Task: estimate the ML-r²SCAN, quasi-harmonic to first order result for ordered Sn<sub>0.75</sub>Si<sub>0.25</sub>O<sub>2</sub> [Immm].
Answer: average linear CTE at 300 K (r2SCAN) 5.2 ppm/K

Task: estimate the ML-r²SCAN, quasi-harmonic to first order result for Y2Th4Fe27Si3 [I4].
Answer: average linear CTE at 300 K (r2SCAN) 10.5 ppm/K

Task: estimate the ML-r²SCAN, quasi-harmonic to first order result for Zr<sub>9</sub>Co<sub>2</sub>Rh [Pm].
Answer: average linear CTE at 300 K (r2SCAN) 8.0 ppm/K

Q: What does ML-r²SCAN+rVV10 give for Cs3In2Sb4As [P4/nmm]?
A: The mean linear CTE at 300 K is 20.7 ppm/K.

Q: What does ML-r2SCAN meta-GGA give for tetragonal Nb<sub>5</sub>Ge<sub>3</sub>?
A: The mean linear CTE at 300 K is 7.5 ppm/K.

Q: What does ML-r²SCAN, quasi-harmonic to first order give for LuNi6Al4 [R-3m]?
A: The average linear CTE at 300 K (r2SCAN) is 11.5 ppm/K.

Task: estimate the ML-r²SCAN, quasi-harmonic to first order result for SrHf(BO<sub>3</sub>)<sub>2</sub> [R-3].
Answer: average linear CTE at 300 K (r2SCAN) 4.8 ppm/K

Q: What does ML-r²SCAN, quasi-harmonic to first order give for CdIn<sub>2</sub>SiN<sub>4</sub> [I-42m]?
A: The average linear CTE at 300 K (r2SCAN) is 4.0 ppm/K.